Estimates for ideal, clean interfaces

ML-estimated r2SCAN+rVV10 predicts that P63/mmc Hf(10-11) on Fd-3m C(111) (remark: this method failed a lab check: work of separation) has a work of separation (WoS) of 5.75 J/m².
ML-estimated r2SCAN+rVV10 predicts that I4/m Ti4O5(101) on F-43m AlP(111)A (remark: this method failed a lab check: work of separation) has a work of separation (WoS) of 2.35 J/m².
ML-estimated r2SCAN+rVV10 gives the tetragonal AlInP₂ (100) [zincblende (110)]/orthorhombic BaMgF₄ (010) interface a work of separation (WoS) of 0.98 J/m².
ML-estimated r2SCAN+rVV10 predicts that the C49 ZrSi₂ (010)/rock-salt LaBi (100) interface has a work of separation (WoS) of 1.45 J/m².
ML-estimated r2SCAN+rVV10 predicts that the hexagonal Ta₂GaC (0001)/trigonal MgBr₂ (0001) interface (remark: this method failed a lab check: work of separation) has a work of separation (WoS) of 0.19 J/m².
ML-estimated r2SCAN+rVV10 gives Pmmn RuB2(110) on Im-3m Nb(100) a work of separation (WoS) of 4.81 J/m².
ML-estimated r2SCAN+rVV10 gives the marcasite-type CuSe₂ (101)/fcc Au (100) interface a work of separation (WoS) of 1.25 J/m².
ML-estimated r2SCAN+rVV10 gives Pnma HfSi(210) on I4/mmm TiAl3(112) a work of separation (WoS) of 3.02 J/m².
ML-estimated r2SCAN+rVV10 predicts that P31c Si3N4(10-10) on P4/nmm CaHCl(001) has a work of separation (WoS) of 0.52 J/m².
ML-estimated r2SCAN+rVV10 predicts that the cubic Fe (110)/hexagonal MnSb (101̄0) interface has a work of separation (WoS) of 2.92 J/m².
ML-estimated r2SCAN+rVV10 predicts that the cubic TiW (111) [bcc (111)]/trigonal BeF₂ (101̄1) interface (remark: this method failed a lab check: work of separation) has a work of separation (WoS) of 1.28 J/m².
ML-estimated r2SCAN+rVV10 gives R3m KNO3(11-20) on Fm-3m HfO2(111) a work of separation (WoS) of 0.61 J/m².
ML-estimated r2SCAN+rVV10 gives I4/mcm Co2B(101) on P-3m1 Ta2C(10-10) a work of separation (WoS) of 6.06 J/m².
ML-estimated r2SCAN+rVV10 predicts that Pnma YAlO3(100) on P-6m2 InSe(0001) has a work of separation (WoS) of 0.33 J/m².
ML-estimated r2SCAN+rVV10 predicts that P-3m1 ZrS2(0001) on F-43m BN(110) has a work of separation (WoS) of 0.3 J/m².
ML-estimated r2SCAN+rVV10 predicts that Pmmn Cu3Ge(100) on Pnma Co2Si(001) has a work of separation (WoS) of 2.97 J/m².
ML-estimated r2SCAN+rVV10 gives the tetragonal BaTe₃ (101)/orthorhombic PbBr₂ (001) interface a work of separation (WoS) of 0.44 J/m².
ML-estimated r2SCAN+rVV10 predicts that Pm-3m HoRh(111) on Cmcm Sr3Sn2O7(100) (remark: this method failed a lab check: work of separation) has a work of separation (WoS) of 1.58 J/m².
ML-estimated r2SCAN+rVV10 gives P6/mmm TiB2(0001) on Pnma NiSi(001) a work of separation (WoS) of 4.49 J/m².
ML-estimated r2SCAN+rVV10 gives the fcc Pd (110)/hexagonal Ti₂GaC (101̄0) interface a work of separation (WoS) of 3.34 J/m².
ML-estimated r2SCAN+rVV10 predicts that F-43m NbRuSb(110) on R-3 Ba2BiSbO6(11-20) has a work of separation (WoS) of 2.23 J/m².
ML-estimated r2SCAN+rVV10 predicts that Fe (110)/RuO₂ (110) (rutile type) (remark: this method has passed no lab check, and failed one on pairs that react) has an interfacial cleavage energy of 3.63 J/m².
ML-estimated r2SCAN+rVV10 gives P63/mmc CuS(0001) on P63/mcm Zr5Al3C(10-10) a work of separation (WoS) of 2.98 J/m².
ML-estimated r2SCAN+rVV10 gives Fm-3m NaBr(110) on I-43d Sc4C3(110) a work of separation (WoS) of 1.13 J/m².